Surrogate-model predictions

Formula  Space group  Case  Theory  Remark  Result
θ-Al2O3  -  C at a site normally held by O next to the N_i defect  ML-predicted HSE06  -  binding energy with the Fermi level at the valence band's top 0.17 eV
4H-SiC  P63mc  C on Si's site next to vanadium (V, which isn't a vacancy) on C's site  ML-predicted HSE06 hybrid DFT  shallow levels aren't counted  transition level ε(0/+1) measured down from the CBM 1.54 eV
polar orthorhombic HfO2  Pca21  nearest-neighbour pair of substitutional Lu on the Hf site and Cd substituting for Hf  surrogate HSE06  shallow levels aren't counted  transition level above valence band (-1/-3) 1.46 eV
beta-Si3N4  -  O-on-N substitution next to the Ga-on-Si substitution  ML-HSE06  shallow levels aren't counted  0/-2 thermodynamic level (from VBM) 4.66 eV
wurtzite GaN  -  Nb on the Ga site paired with O in place of one N atom  surrogate HSE06  -  association energy for Nb_Ga(+1) + O_N(+1) → Nb_Ga–O_N(+2) -0.46 eV
β-Ga2O3  -  Fe_Ga-Cu_i complex  ML-HSE06  -  equilibrium binding energy at mid-gap 0.19 eV
rutile GeO2  -  Sb_Ge-Zr_Ge pair  surrogate HSE06  -  fixed-charge binding energy (q = +1) 0.05 eV
c-Si  -  Sc on Si's site next to Sn on Si's site  estimated HSE06  -  binding energy (positive if they attract) (Sc_Si(+1) + Sn_Si(0) → Sc_Si–Sn_Si(+1)) 0.49 eV
HfZrO4  Pc  nearest-neighbour configuration of a single Ba atom replacing Zr and one Na atom in place of a host Zr atom, an ordered alloy  ML-estimated HSE06  -  neutral complex dissociation energy 1.42 eV
crystalline InGaZnO4, with Ga and Zn ordered in rows  -  cadmium at a gallium site paired with a lithium interstitial  surrogate HSE06  -  binding energy (positive if they attract) (Fermi level at the conduction band's bottom) 0.54 eV